Estimated by a model fitted to DFT

Formula  Symmetry  Case  Theory  Remark  Result
monoclinic HfO2  P21/c  Ca on Hf's site next to Ca on Hf's site  estimated HSE  -  binding energy Eb (EF = Ev + Eg/2, energy cost of separating the pair) -0.78 eV
4H-silicon carbide  -  Sc–N defect pair (Sc_{C}–N_{i})  ML-predicted HSE  shallow levels aren't counted  ε(−1/−2) − Ev 2.71 eV